Properties predicted by machine learning for known or invented materials:

| crystal | space group | method | remark | result |
|---|---|---|---|---|
| Zn3SSe2 | Imm2, orthorhombic | ML-r2SCAN meta-GGA | - | ΔEf -0.88 eV per atom |
| amorphous La34Ta24Se24Al18 oxide | - | ML-r2SCAN meta-GGA | a learned potential made the glass | predicted band gap including tail states 3.68 eV |